{"compound": "Nb3S4(10-10) (P6_3/m) on SrAgP(10-12) (P6_3/mmc)", "method": "ML-r2SCAN+rVV10 with HSE06 band edges", "remark": "this method failed a lab check", "n-type Schottky barrier [eV]": 0.70}
{"compound": "PtMg2Cs2SiSb2O12", "space_group": "No. 3", "method": "ML-r2SCAN", "B0 [GPa]": 66}
{"compound": "Be3Cs4O5", "space_group": "No. 15", "system": "(001) surface plane", "method": "ML-r2SCAN", "valence band maximum below the vacuum level [eV]": 2.47}
{"compound": "amorphous In60Na22Ge18 oxide", "method": "ML-r2SCAN", "remark": "a learned potential made the glass", "static relative permittivity εr": 13.0}
{"compound": "interface of AlxGa1−xAs (x = 0.1875) with AlAs1−xPx (x = 0.4375) (substrate: GaAs(110))", "method": "ML-HSE06 + spin-orbit coupling", "remark": "this method failed a lab check", "valence-band edge of Al0.1875Ga0.8125As above that of AlAs0.5625P0.4375 [eV]": 0.63}
{"compound": "amorphous La52Si48 oxynitride with 31% N", "method": "ML-r2SCAN+rVV10", "remark": "a learned potential made the glass", "density ρ [g/cm^3]": 4.97}
{"compound": "TaSi16Pt7Se16S16", "space_group": "P-1", "system": "at 300 K", "method": "ML-r2SCAN+rVV10", "isotopically pure lattice thermal conductivity [W m-1 K-1]": 4.2}
{"compound": "BiGaO3", "space_group": "P4mm", "method": "ML-r2SCAN", "clamped-ion dielectric permittivity ε(∞)": 5.30}
{"compound": "Sn3GaZr5", "space_group": "No. 193", "method": "ML-r2SCAN", "G [GPa]": 76}
{"compound": "ZrO2/IrSi3 interface, with 7 interfacial O atoms per nm²", "method": "ML-r2SCAN", "remark": "a learned potential made the glass", "rigid work of separation [J/m2]": 3.08}
{"compound": "Ag2ZnSiS4", "space_group": "Pc", "system": "Ag on Zn's site, in the growth that favours it most", "method": "ML-r2SCAN with HSE06 band edges", "remark": "further charges may be stable", "defect formation energy at mid-gap [eV]": -0.16}
{"compound": "Lu2Rb3Cl9", "space_group": "No. 164", "method": "ML-r2SCAN+rVV10", "heat of formation [eV/atom]": -2.55}
{"compound": "Yb7ScBi8Pd8", "space_group": "Immm", "method": "ML-r2SCAN", "B0 [GPa]": 74}
{"compound": "SnAl3Sr", "space_group": "No. 12", "method": "ML-r2SCAN", "G [GPa]": 23.1}
{"compound": "Rb2PtCl6(100) (Fm-3m) on top of Bi2Se3(0001) (R-3m)", "method": "ML-r2SCAN+rVV10 with HSE06 band edges", "valence-band edge of Rb2PtCl6 above that of Bi2Se3 [eV]": -0.78}
{"compound": "a-SiO2/a-HfO2 heterostructure with a ternary oxide interlayer of 75 cation% Nd and 25 cation% Li", "method": "ML-r2SCAN", "remark": "a learned potential made the glass; this method failed a lab check; the HfO2 is largely crystalline", "Vt shift [V]": -0.692}
{"compound": "melt-quenched amorphous (Ta2O5)0.557(Ga2O3)0.183(HfO2)0.261", "method": "ML-r2SCAN+rVV10", "remark": "a learned potential made the glass", "modulus of elasticity in tension [GPa]": 97}
{"compound": "Zn3TeSe2", "space_group": "Cc", "system": "Se on Zn's site", "method": "ML-r2SCAN+rVV10 with HSE06 band edges", "remark": "further charges may be stable", "E(0/-1) - E_VBM [eV]": 1.54}
{"compound": "melt-quenched amorphous Si4Te54Se42", "method": "ML-r2SCAN+rVV10", "remark": "a learned potential made the glass", "formation energy [eV/atom]": 0.07}
{"compound": "Hg0.5Mg0.5Te/CdS on InSb(110)", "method": "ML-HSE06 + spin-orbit coupling", "remark": "this method failed a lab check", "valence-band edge of Hg0.5Mg0.5Te above that of CdS [eV]": 0.72}
{"compound": "SnPt2Sc2Te", "space_group": "No. 122", "system": "C substitutional on Te (C_Te)", "method": "ML-HSE06", "remark": "further charges may be stable", "E(+1/0) - E_VBM [eV]": 0.01}
{"compound": "TlCuSeO5H", "space_group": "No. 11", "method": "ML-r2SCAN+rVV10", "predicted band gap Eg [eV]": 1.50}
{"compound": "UMgBa2O6", "space_group": "No. 14", "system": "Mg vacancy (V_Mg), in the growth that favours it most", "method": "ML-r2SCAN with HSE06 band edges", "remark": "further charges may be stable", "defect formation energy at mid-gap [eV]": 2.04}
{"compound": "interface of KNbO3 with BaxPb1−xTiO3 (x = 0.5) (substrate: PbHf0.25Ti0.75O3(001))", "method": "an ML model of a dielectric-dependent hybrid + spin-orbit coupling", "remark": "this method failed a lab check", "conduction-band edge of Ba0.5Pb0.5TiO3 above that of KNbO3 [eV]": 0.44}